| formula | space group | theory | least unscreened plasma energy over polarisations [eV] |
|---|---|---|---|
| orthorhombic La-Pd-Sn compound LaPdSn₂ | Cmcm, no. 63 | ML-r²SCAN | 3.07 |
| rhombohedral Fe-Co-Al compound Fe₃CoAl | R-3m, no. 166 | ML-r²SCAN | 5.52 |
| tetragonal DyHf₃Al₂Ga₃Ni₂ | P4/m, no. 83 | ML-r²SCAN | 2.33 |
| tetragonal Mg-Ir-Au-In compound MgIrAuIn₂ | P4/nmm, no. 129 | ML-r²SCAN | 4.64 |
| monoclinic Sr-Mg-Mn-Cu compound Sr₃Mg₉Mn₂Cu | P2₁/m, no. 11 | ML-r²SCAN | 2.36 |
| cubic cerium tantalum nitride (Ce₆TaN₈) | Fm-3m, no. 225 | ML-r²SCAN | 1.14 |
| tetragonal Nb-Ir compound NbIr₈ | I4/mmm, no. 139 | ML-r²SCAN | 5.47 |
| orthorhombic Nb₁₄AsSn | Cmmm, no. 65 | ML-r²SCAN | 3.49 |
| trigonal hafnium zirconium niobium nitride (HfZr₃NbN₅) | P3m1, no. 156 | ML-r²SCAN | 4.86 |
| cubic Ta₃Mn₅S₁₂I | Ia-3d, no. 230 | ML-r²SCAN | 0.94 |
| AgPtSe4 | C2/m | ML-r²SCAN | 2.39 |
| orthorhombic Ti-Mn-Al compound TiMnAl | Imm2, no. 44 | ML-r²SCAN | 2.34 |
| orthorhombic Ba-In-Bi compound Ba₃In₁₂Bi₁₃ | Immm, no. 71 | ML-r2SCAN+rVV10 | 2.02 |
| tetragonal Hf₂CrIr₂CuAl₂ | P-4m2, no. 115 | ML-r²SCAN | 2.41 |
| tetragonal strontium copper platinum germanide (SrCuPt₂Ge₂) | P4, no. 75 | ML-r²SCAN | 2.97 |
| orthorhombic Co-Zn-Al compound Co₄ZnAl₃ | Pmmm, no. 47 | ML-r²SCAN | 3.18 |
| tetragonal Ta-Ti-Nb-Au compound Ta₃Ti₂Nb₈Au₃ | P4₂/mmc, no. 131 | ML-r²SCAN | 2.43 |
| Cr4ZnC2S | P-6m2 | ML-r²SCAN | 0.84 |
| BaCo2P4 | I4/mmm | ML-r²SCAN | 3.31 |
| GeSb2Bi | R3m | ML-r2SCAN+rVV10 | 5.47 |
| rhombohedral La-Ni-Rh compound La₂Ni₃Rh | R-3m, no. 166 | ML-r²SCAN | 3.34 |
| Sr2ZnTaO6 | R-3 | ML-r²SCAN | 2.23 |
| tetragonal O₂PdGa₃Al₄ | P-4m2, no. 115 | ML-r²SCAN | 2.03 |
| orthorhombic magnesium hafnium zirconium carbide (MgHf₃Zr₄C₈) | Cmc2₁, no. 36 | ML-r²SCAN | 2.26 |